Machine-learning estimates, not calculations

Formula	Method	Work of separation [J/m²]
tetragonal Ga2Te5 (101)/rhombohedral NaLuS2 (0001) junction	surrogate r2SCAN+rVV10	0.34
cubic YB6 (111)/tetragonal MoO2 (101) junction	surrogate r2SCAN+rVV10	2.58